A fitted model's guesses (not simulated directly)

Compound  Symmetry  Method  Result
ordered Mg3.5Cd0.5CoGe2  Pm  ML-r2SCAN meta-GGA  plasma frequency 2.7 eV
amorphous As38Si12S8Se42  -  an ML model of a learned potential  density 3.7 g/cm³